# A fitted model's guesses for materials that may not exist

[ML-r2SCAN] CrPd6Pt2 [C2/m]: ε2^inter(5 eV) = 5.03
[ML-r2SCAN+rVV10 shifted to the HSE06 gap] C2H2CdClN3O [Pbcn]: predicted absorption onset energy minus bandgap = 0.164 eV
[ML-r2SCAN] SmGa3CoNi2 [P6]: electronic DOS g(EF) = 0.467 per eV per atom
[ML-r2SCAN] Au7InSn2 [I4/mmm]: maximum plasma energy ħω_p = 6.96 eV
[ML-r2SCAN+rVV10 shifted to the HSE06 gap] SrP2O6 [Pbca]: absorption coefficient at 589 nm from direct transitions = 0.0 per μm
[ML-r2SCAN] SrLa2In4 [Immm]: ε2^inter(1 eV) = 24.8
[ML-r2SCAN+rVV10] La6TeP2Se3 [C2/m]: (ρλ)_max (worst transport axis) = 33.3 ×10⁻¹⁶ Ω m²
[ML-r2SCAN+rVV10] SbOBr [Cc]: vibrational Helmholtz energy A_vib at 600 K = -157 meV/atom
[ML-HSE06] YSbO4 [I41/acd]: double refraction = 0.032
[ML-r2SCAN+U shifted to the HSE06 gap] SrMgCrF7 [P21/c]: absorption threshold for vertical transitions at α = 10 μm⁻¹ = 8.36 eV
[ML-r2SCAN] KIn2Ag2 [Pnc2]: wavelength of the reflectance dip = 584 nm
[ML-r2SCAN+U] ZnNi4Fe6GeO16 [Cm]: min(E_non-FM) − EFM = -154 meV per magnetic atom